Surrogate-model predictions

[surrogate r²SCAN+rVV10] TmMg (110)/PrCd (111) stack: work of separation per unit area = 1.9 J/m2
[surrogate r²SCAN+rVV10] V3Si (100)/NbAu2 (10-11) stack: work of separation per unit area = 3.87 J/m2
[surrogate r²SCAN+rVV10] P-3m1 PdTe2(0001) on C2/c LaNbO4(110) (remark: this method failed a lab check: work of separation): work of separation per unit area = 0.46 J/m2
[surrogate r²SCAN+rVV10] Na (100)/Fe3O4 (100) stack: work of separation per unit area = 1.26 J/m2
[surrogate r²SCAN+rVV10] Cmcm TaB(111) on P63/mmc Zr2InN(0001): work of separation per unit area = 4.72 J/m2
[surrogate r²SCAN+rVV10] Fm-3m Rh(100) on C2/m Sr2Ru3O10(100): work of separation per unit area = 1.97 J/m2
[surrogate r²SCAN+rVV10] BaSrTi2O6 (110) [perovskite (100)]/cubic ZnS (110) stack: work of separation per unit area = 0.59 J/m2
[surrogate r²SCAN+rVV10] I4/mmm Ba2ZrS4(110) on P63/mmc InSe(0001): work of separation per unit area = 0.23 J/m2
[surrogate r²SCAN+rVV10] CaS (100)/Al4C3 (0001) stack: work of separation per unit area = 0.58 J/m2
[surrogate r²SCAN+rVV10] P213 RhSi(100) on Pm-3m LuMg(100): work of separation per unit area = 3.22 J/m2
[surrogate r²SCAN+rVV10] Ca (110)/AlB2 (0001) stack: work of separation per unit area = 2.56 J/m2
[surrogate r²SCAN+rVV10] Y(0001) on LiGaO2(010) (β-NaFeO2 structure) (remark: this method failed a lab check: a work of adhesion's change between two substrates): interface separation energy = 2.7 J/m2
[surrogate r²SCAN+rVV10] Ta-terminated Ta2AlC (0001) (211 MAX structure) with an Al (111) overlayer (remark: this method has passed no lab check, and failed one on pairs that react): interface separation energy = 3.96 J/m2
[surrogate r²SCAN+rVV10] I-42d CuBS2(110) on I-42d MgGeAs2(110): work of separation per unit area = 0.39 J/m2
[surrogate r²SCAN+rVV10] ScPtSb (100)/HgCdTe2 (001) [zincblende (100)] stack: work of separation per unit area = 1.06 J/m2
[surrogate r²SCAN+rVV10] Zr3Al3C5 (0001)/Ti2AlN (10-10) stack: work of separation per unit area = 1.84 J/m2
[surrogate r²SCAN+rVV10] Pm-3m LaSn3(100) on P-6m2 WC(10-10): work of separation per unit area = 2.6 J/m2
[surrogate r²SCAN+rVV10] PdGa (111)/K2PtS2 (011) stack (remark: this method failed a lab check: work of separation): work of separation per unit area = 0.89 J/m2
[surrogate r²SCAN+rVV10] P63/mmc Zr(0001) on I41/a BaMoO4(001) (remark: this method failed a lab check: work of separation): work of separation per unit area = 2.49 J/m2
[surrogate r²SCAN+rVV10] Sn (100)/SnS2 (0001) stack (remark: this method failed a lab check: work of separation): work of separation per unit area = 0.45 J/m2
[surrogate r²SCAN+rVV10] YSe (100)/ZnSe (110) stack (remark: this method failed a lab check: work of separation): work of separation per unit area = 0.59 J/m2
[surrogate r²SCAN+rVV10] Fd-3m LaPt2(110) on Fd-3m LaRh2(100): work of separation per unit area = 2.94 J/m2
[surrogate r²SCAN+rVV10] Ta3Al2C (100)/Ti3Ge (110) stack: work of separation per unit area = 3.72 J/m2
[surrogate r²SCAN+rVV10] Zr3AlN (001)/hexagonal GaN (11-20) stack (remark: this method failed a lab check: work of separation): work of separation per unit area = 2.63 J/m2